Rough figures, taken from calculations and perturbed at random

Task: estimate the approximate HSE06 result for Fe on Ga's site next to Si on Ga's site in β-Ga2O3.
Answer: energy lowering upon pairing, Fe_Ga(0) + Si_Ga(+1) → Fe_Ga–Si_Ga(+1) 0.52 eV

Q: What does approximate HSE06 give for the Al_Hf-H_i complex in polar orthorhombic HfO2 (Pca21)?
A: The binding energy for all-neutral constituents is 5.68 eV.

Task: estimate the approximate HSE06 result for a Zn atom occupying an In site paired with a vacant P site in zinc-blende InP (F-43m).
Answer: complex binding energy for total charge +2 1.59 eV

Task: estimate the approximate HSE06 result for Zn at an In site beside substitutional N on the O sublattice in bixbyite In2O3.
Answer: binding energy (positive if they attract) (N_O(+3) + Zn_In(-1) → N_O–Zn_In(+2)) 2.41 eV